Estimates, from a fitted model

ML-estimated forbidden gap [electron volts]:
LiCaGaF6 = 10.3
Ir0.9Bi0.504Sb0.336Se = 0.61
C4H19Cs19Cd7N4Se19 = 2.4
La0.3Y2.7In5S12 = 1.8
monoclinic Na2CdSn0.2Ge1.8S6 [Cc] = 2.7
Tl0.95Rb0.05Sc5S8 = 1.8
Mg2Zn0.95Ca0.05N2 [I4/mmm] = 2.2
SrBe2P2 = 1.6
SnSTe0.2Se0.8 = 1.3
Ho2TeS2 = 2.3
Na12Cd3Ge6As2S26 = 2.7
Cu(ClO3)2 = 3.3
CsKLaCl5 = 6.6
TbIn3GaSbS9 = 2.0
monoclinic Sr3LiSn2O6 [C2/c] = 3.0
Cu1.6Ag0.4MgSnSe4 = 1.2
rhombohedral GaSbTe3 [R-3] = 0.70
Cs2BaSnSe4 = 2.6
Ba4Br0.48Cl5.52O = 6.3
ScInS3 = 2.1
TaAlGe3Se7 = 1.3
SnP2C6Cl4O18 = 4.9
HoI0.4OCl0.6 = 5.0
SrNa2Nb2O7 = 3.4
CuIn0.91Ga0.09Se2 = 1.1
W0.87Nb0.13O3 = 3.0
Cs2AgBiBr1.81I4.19 = 2.0
K2GeO2 = 3.3
Bi4Ge0.4Ti2.6O12 = 3.5
CsPSe2 = 2.1
Cu2.05Mg0.98Sn0.99Se3.9S0.1 = 1.2
LiHoO2 = 6.1